Surrogate-model predictions for materials that may not exist (not calculations).

We ran ML-PBEsol on Hf4ZrSc4NbGe6 [#115] and found that its shear modulus G is 65 GPa. When the (1 0 0) facet of Th2InHgPt10 [#205] is calculated with ML-r2SCAN, the electron work function is 4.5 eV.